Machine-learning estimates, not calculations

| Compound | Method | Remark | Work of interfacial separation [J/m2] |
|---|---|---|---|
| Pa-3 PtAs2(110) on R-3c ScBO3(10-11) | estimated r2SCAN+rVV10 | - | 0.42 |
| I-42d AgInTe2(001) on F-43m ScPdSb(110) | estimated r2SCAN+rVV10 | - | 1.38 |
| Sr2Nb5O9 (001) [P4/mmm]/Ba2PCl (10-14) [R-3m] | estimated r2SCAN+rVV10 | this method failed a lab check: work of separation | 0.91 |
| I4/mmm TiGa3(112) on P-31m PbSb2O6(10-12) | estimated r2SCAN+rVV10 | this method failed a lab check: work of separation | 2.11 |
| HfB2 (0001) [P6/mmm]/Ti (10-11) [P63/mmc] | estimated r2SCAN+rVV10 | - | 6.98 |
| C2/m CoGe(100) on Fm-3m MnSe(100) | estimated r2SCAN+rVV10 | this method failed a lab check: work of separation | 1.28 |
| Ni3N (10-11) [P6322]/W (100) [Im-3m] | estimated r2SCAN+rVV10 | - | 5.88 |
| Pm-3n Nb3Pt(100) on Fm-3m Cu(110) | estimated r2SCAN+rVV10 | - | 3.81 |
| Sc3InN (110) [Pm-3m]/TlBiS2 (10-14) [R-3m] | estimated r2SCAN+rVV10 | this method failed a lab check: work of separation | 1.99 |
| Mg2Sn (111) [Fm-3m]/BaS3 (101) [P-421m] | estimated r2SCAN+rVV10 | - | 0.77 |
| Nb2O5 (100) [C2/c]/SrMg2Bi2 (0001) [P-3m1] | estimated r2SCAN+rVV10 | - | 0.86 |
| Ti5Te4 (100) [I4/m]/YAlO3 (100) [Pnma] | estimated r2SCAN+rVV10 | this method failed a lab check: work of separation | 0.91 |
| Ti3AlC (100) [Pm-3m]/Mo (100) [Im-3m] | estimated r2SCAN+rVV10 | - | 4.48 |
| TbHg (110) [Pm-3m]/AlInAs2 (112) [P-4m2] [zincblende (110)] | estimated r2SCAN+rVV10 | this method failed a lab check: work of separation | 1.6 |
| GaN (0001)A [P63mc]/GaSe (0001) [P-6m2] | estimated r2SCAN+rVV10 | - | 0.55 |
| HfTe3 (001) [P21/m]/PbBrF (001) [P4/nmm] | estimated r2SCAN+rVV10 | this method failed a lab check: work of separation | 0.21 |
| Mo3Al2C (110) [P4132]/Ca3SnO (110) [Pm-3m] | estimated r2SCAN+rVV10 | this method failed a lab check: work of separation | 1.83 |
| Sr3SnO (100) [Pm-3m]/GeAsSe (001) [Pnna] | estimated r2SCAN+rVV10 | this method failed a lab check: work of separation | 1.31 |
| Ti5Si3 (10-10) [P63/mcm]/NaHF2 (01-12) [R-3m] | estimated r2SCAN+rVV10 | this method failed a lab check: work of separation | 1.1 |
| Pm-3m MgAg(111) on Pm-3m NdHg(111) | estimated r2SCAN+rVV10 | - | 1.86 |
| SnO2 (110) [P42/mnm]/KBr (100) [Fm-3m] | estimated r2SCAN+rVV10 | - | 0.54 |
| Ca (100) [Fm-3m]/CuTe (001) [Pmmn] | estimated r2SCAN+rVV10 | - | 1.74 |
| Pm-3m YPd3(111) on Pm-3m ScAl3(100) | estimated r2SCAN+rVV10 | - | 3.29 |
| Ag2O3 (110) [Fdd2]/CuRhO2 (10-14) [R-3m] | estimated r2SCAN+rVV10 | - | 2.1 |